Values estimated by a neural network for materials that may not exist.

## lithium tetrachlorozincate (space group No. 227), H interstitial defect
an ML model of the study of a defect (r²SCAN, against HSE06's band edges) results
remark: further charges may be stable
defect formation energy E_f (EF at midgap, most favorable chemical potentials): 2.00 eV

## F14Na5V3 (space group No. 66), Te dopant on a F site, under the most favorable growth conditions for the defect
ML-r²SCAN with HSE06 band edges results
remark: further charges may be stable
formation energy with the Fermi level at midgap: 2.63 eV

## Cd3MgS4 (space group No. 215), N dopant on a S site, under the most favorable growth conditions for the defect
ML-r²SCAN+rVV10 with HSE06 band edges results
remark: further charges may be stable
formation energy with the Fermi level at midgap: 2.85 eV

## N3TaZn2 (space group No. 186), Fe dopant on a Ta site
an ML model of the study of a defect (r²SCAN, against HSE06's band edges, with one trapped carrier's self-interaction removed) results
remark: further charges may be stable
defect formation energy E_f (EF at midgap, most favorable chemical potentials): 2.29 eV

## CsNaO (space group No. 129), Cs on the Na site, under the most favorable growth conditions for the defect
ML-r²SCAN+rVV10 with HSE06 band edges results
remark: further charges may be stable
formation energy with the Fermi level at midgap: 1.25 eV

## Cu2LiS4Ta (space group No. 111), Ta on the Li site, under the most favorable growth conditions for the defect
ML-r²SCAN with HSE06 band edges results
remark: further charges may be stable
formation energy with the Fermi level at midgap: 3.75 eV

## ZnPtF6 (space group R-3), Na on Zn's site, in the growth that favours it most
ML-r²SCAN with HSE06 band edges results
remark: further charges may be stable
formation energy with the Fermi level at midgap: -0.08 eV

## As2PdSr3 (space group No. 62), Ag interstitial defect
an ML model of the study of a defect (r²SCAN+rVV10, against HSE06's band edges) results
remark: further charges may be stable
defect formation energy E_f (EF at midgap, most favorable chemical potentials): 1.57 eV

## Cd7Te8Zn (space group No. 216), F dopant on a Te site
an ML model of the study of a defect (r²SCAN+rVV10, against HSE06's band edges, with one trapped carrier's self-interaction removed) results
remark: further charges may be stable
defect formation energy E_f (EF at midgap, most favorable chemical potentials): 1.40 eV

## Cd3MgTe4 (space group No. 215), Co dopant on a Mg site, under the most favorable growth conditions for the defect
ML-r²SCAN+rVV10 with HSE06 band edges results
remark: further charges may be stable
formation energy with the Fermi level at midgap: 0.53 eV

## Ba3Mg9S4Te9Zn (space group No. 36), Te on the Ba site, under the most favorable growth conditions for the defect
ML-r²SCAN+rVV10 with HSE06 band edges results
remark: further charges may be stable
formation energy with the Fermi level at midgap: 1.35 eV

## β-aluminum fluoride, O dopant on a F site, under the most favorable growth conditions for the defect
ML-r²SCAN with HSE06 band edges results
remark: further charges may be stable
formation energy with the Fermi level at midgap: 1.82 eV

## indium phosphide (space group No. 186), Ge dopant on a P site
an ML model of the study of a defect (r²SCAN, against HSE06's band edges) results
remark: further charges may be stable
defect formation energy E_f (EF at midgap, most favorable chemical potentials): 0.69 eV

## RbTmO2 (space group R-3m), interstitial H, in the growth that favours it most
ML-r²SCAN with HSE06 band edges results
remark: further charges may be stable
formation energy with the Fermi level at midgap: 1.28 eV

## CdO7SbSnY (space group No. 74), Cr dopant on an Y site
an ML model of the study of a defect (r²SCAN, against HSE06's band edges) results
remark: further charges may be stable
defect formation energy E_f (EF at midgap, most favorable chemical potentials): 1.20 eV

## Hf(HGeO4)2·H2O (space group No. 14), vacancy on the H sublattice, under the most favorable growth conditions for the defect
ML-r²SCAN+rVV10 with HSE06 band edges results
remark: further charges may be stable
formation energy with the Fermi level at midgap: 0.83 eV